Estimates from a network trained on simulations (not simulated directly).

Calculations on Si₃₂.₆Y₁.₇O₆₁.₈N₃.₉ glass with ML-hybrid DFT (HSE06) (remark: a learned potential made the glass) yield an estimated energy gap including band tails of 5.35 eV.